Estimated by a model fitted to DFT

cubic Cu3TaSe4 (100)/orthorhombic Cs2Se3 (010) was studied in ML-estimated r2SCAN+rVV10, where its separation work equals 0.7 J/m2.
Within ML-estimated r2SCAN+rVV10, Fm-3m ScSb(100) on Fm-3m KCl(100) (remark: this method failed a lab check: work of separation) is found to have a separation work of 0.23 J/m2.
orthorhombic BaPd (111)/cubic LaPd3 (100) was studied in ML-estimated r2SCAN+rVV10, where its separation work equals 2.33 J/m2.
InSe (0001) [P-6m2]/cubic Cu2O (111) was studied in ML-estimated r2SCAN+rVV10, where its separation work equals 0.59 J/m2.
P21/m ZrSe3(001) on Pnma MoO3(100) was studied in ML-estimated r2SCAN+rVV10, where its separation work equals 0.24 J/m2.
Within ML-estimated r2SCAN+rVV10, cubic YRh2 (100)/cubic ScS (100) is found to have a separation work of 2.11 J/m2.
Within ML-estimated r2SCAN+rVV10, cubic YB12 (110)/cubic V (110) is found to have a separation work of 5.99 J/m2.
Within ML-estimated r2SCAN+rVV10, Pnma NiGe(011) on Pm-3m NbIr3(110) is found to have a separation work of 3.76 J/m2.
Within ML-estimated r2SCAN+rVV10, hexagonal Mg (0001)/cubic CuI (100) (remark: this method failed a lab check: work of separation) is found to have a separation work of 0.51 J/m2.
Within ML-estimated r2SCAN+rVV10, orthorhombic CoB (110)/rhombohedral PdCoO2 (01-15) is found to have a separation work of 3.3 J/m2.
Within ML-estimated r2SCAN+rVV10, Pm-3m LaSn3(111) on Fm-3m LiH(100) (remark: this method failed a lab check: work of separation) is found to have a separation work of 0.4 J/m2.
cubic TiPtGe (110)/rhombohedral LaAlO3 (10-14) was studied in ML-estimated r2SCAN+rVV10, where its separation work equals 2.02 J/m2.